Estimates for ideal, clean interfaces

Compound & Method & Remark & Result \\
\hline
Pm-3m PbTiO3(100) on P21/m Bi2In4S9(100) & ML-predicted r²SCAN+rVV10 & - & work per unit area to separate the interface into two free surfaces 0.49 J/m² \\
In(001) covered by W5Si3(110) & ML-predicted r²SCAN+rVV10 & - & work per unit area to separate the interface into two free surfaces 2.39 J/m² \\
Ca2Ge(001) covered by MgSiN2(010) & ML-predicted r²SCAN+rVV10 & - & work per unit area to separate the interface into two free surfaces 1.11 J/m² \\
Li2Se(110) covered by hexagonal Co(0001) & ML-predicted r²SCAN+rVV10 & this method failed a lab check: work of separation & work per unit area to separate the interface into two free surfaces 1.16 J/m² \\
CuZn(110)–ZnGa2O4(001) interface & ML-predicted r²SCAN+rVV10 & this method failed a lab check: a work of adhesion's change between two substrates & reversible work per unit area to separate the interface into two free surfaces 1.06 J/m² \\
Te3SeO8(001) covered by FeAl6(001) & ML-predicted r²SCAN+rVV10 & this method failed a lab check: work of separation & work per unit area to separate the interface into two free surfaces 1.18 J/m² \\
BaGeO3(001) covered by NdTe(100) & ML-predicted r²SCAN+rVV10 & this method failed a lab check: work of separation & work per unit area to separate the interface into two free surfaces 0.78 J/m² \\
TbPO4(110) covered by SrHBr(001) & ML-predicted r²SCAN+rVV10 & - & work per unit area to separate the interface into two free surfaces 0.38 J/m² \\
Nb3B2(110) covered by TiTe2(0001) & ML-predicted r²SCAN+rVV10 & - & work per unit area to separate the interface into two free surfaces 1.96 J/m² \\
Fm-3m Ir(110) on Cmcm ScGe2(010) & ML-predicted r²SCAN+rVV10 & - & work per unit area to separate the interface into two free surfaces 5.12 J/m² \\
KMgH3(100) covered by Y2BiO2(001) & ML-predicted r²SCAN+rVV10 & this method failed a lab check: work of separation & work per unit area to separate the interface into two free surfaces 0.72 J/m² \\
CdF2(110) covered by NbSi2(10-10) & ML-predicted r²SCAN+rVV10 & this method failed a lab check: work of separation & work per unit area to separate the interface into two free surfaces 1.95 J/m² \\
Be(0001)–MoB2(01−12) interface & ML-predicted r²SCAN+rVV10 & this method has passed no lab check, and failed one on pairs that react & reversible work per unit area to separate the interface into two free surfaces 3.3 J/m² \\
TlCl(110) covered by monoclinic Al2O3(100) & ML-predicted r²SCAN+rVV10 & - & work per unit area to separate the interface into two free surfaces 0.6 J/m² \\
R32 Ni3S2(10-11) on I4/m Ba2CaWO6(001) & ML-predicted r²SCAN+rVV10 & this method failed a lab check: work of separation & work per unit area to separate the interface into two free surfaces 1.42 J/m² \\
BAsO4(100) covered by ZnF2(110) & ML-predicted r²SCAN+rVV10 & - & work per unit area to separate the interface into two free surfaces 0.4 J/m² \\
TiRu(100) covered by TaTe4(100) & ML-predicted r²SCAN+rVV10 & - & work per unit area to separate the interface into two free surfaces 2.87 J/m² \\
SrAg5(10-10) covered by Tl(10-11) & ML-predicted r²SCAN+rVV10 & - & work per unit area to separate the interface into two free surfaces 1.26 J/m² \\
Sb2Se3(100) covered by CaAg(010) & ML-predicted r²SCAN+rVV10 & this method failed a lab check: work of separation & work per unit area to separate the interface into two free surfaces 1.49 J/m² \\
CuInO2(11-20) covered by NdSe(100) & ML-predicted r²SCAN+rVV10 & this method failed a lab check: work of separation & work per unit area to separate the interface into two free surfaces 1.96 J/m² \\
Cu2WS4(001) covered by VRh3(100) & ML-predicted r²SCAN+rVV10 & this method failed a lab check: work of separation & work per unit area to separate the interface into two free surfaces 2.22 J/m² \\
Nb5Si3(101) covered by Ti3InN(111) & ML-predicted r²SCAN+rVV10 & - & work per unit area to separate the interface into two free surfaces 3.9 J/m² \\
BaMoO3(111) covered by Sr2Ru3O10(100) & ML-predicted r²SCAN+rVV10 & - & work per unit area to separate the interface into two free surfaces 3.21 J/m² \\
ScGe2(001) covered by Ru(10-11) & ML-predicted r²SCAN+rVV10 & - & work per unit area to separate the interface into two free surfaces 4.11 J/m² \\
YbIn(110) covered by Cr5B3(101) & ML-predicted r²SCAN+rVV10 & - & work per unit area to separate the interface into two free surfaces 3.34 J/m² \\
WP2(010) covered by Ru(10-11) & ML-predicted r²SCAN+rVV10 & - & work per unit area to separate the interface into two free surfaces 4 J/m² \\
LaCuOSe(100) covered by La2O2Te(103) & ML-predicted r²SCAN+rVV10 & - & work per unit area to separate the interface into two free surfaces 0.97 J/m² \\
Sb(0001)–zinc blende-type BN(110) interface & ML-predicted r²SCAN+rVV10 & this method failed its lab check & reversible work per unit area to separate the interface into two free surfaces 0.46 J/m² \\
cubic C(110) covered by NiAl(111) & ML-predicted r²SCAN+rVV10 & this method failed a lab check: work of separation & work per unit area to separate the interface into two free surfaces 4.06 J/m² \\
Sb2TeSe2(0001) covered by SrPd5(0001) & ML-predicted r²SCAN+rVV10 & this method failed a lab check: work of separation & work per unit area to separate the interface into two free surfaces 1.53 J/m² \\
Ir(110) covered by Ru2B3(10-12) & ML-predicted r²SCAN+rVV10 & - & work per unit area to separate the interface into two free surfaces 4.63 J/m² \\
Im-3m Li(100) on Fd-3m Ge(111) & ML-predicted r²SCAN+rVV10 & this method failed a lab check: work of separation & work per unit area to separate the interface into two free surfaces 2.18 J/m² \\